Estimates, from a fitted model

ML-estimated heat of formation [eV per atom]
La$_{2}$Mn: -0.03
tetragonal Ag$_{2}$Mn (#129): 0.03
Tb$_{0.97}$Er$_{0.03}$B$_{4}$: -0.59
Fe$_{10}$Zr$_{7}$: -0.23
Y2NiPdSe6: -1.18
Cr$_{5}$Sb$_{3}$: -0.07
MnTeO4: -1.54
Br$_{2}$O$_{5}$: 0.03
NbSBr$_{3}$: -1.00
SrMnF$_{4}$: -3.57
Be0.04Zn0.96O: -1.85
Fe3ClF12: -1.94
Na3H5Co: -0.25
KBTe$_{2}$: -0.40
AgYF4 (P-6): -3.31
K4CeICl8: -2.13